Surrogate-model predictions

Crystal & Functional & Remark & Result \\
\hline
Ag(111) on BaWO4(101) (scheelite structure) & ML-predicted r²SCAN+rVV10 & this method failed a lab check: a work of adhesion's change between two substrates & reversible work per unit area to separate the interface into two free surfaces 0.45 J/m^2 \\
I4/mmm La2BiO2(103) on P21/c NdSe2(10-2) & ML-predicted r²SCAN+rVV10 & this method failed a lab check: work of separation & work per unit area to separate the interface into two free surfaces 1.29 J/m^2 \\
hexagonal SrPd$_5$ (11$\bar{2}$1) covered by hexagonal Zr (10$\bar{1}$0) & ML-predicted r²SCAN+rVV10 & - & work per unit area to separate the interface into two free surfaces 4.03 J/m^2 \\
orthorhombic SrZnO$_2$ (001) covered by cubic V$_3$Si (111) & ML-predicted r²SCAN+rVV10 & this method failed a lab check: work of separation & work per unit area to separate the interface into two free surfaces 2.53 J/m^2 \\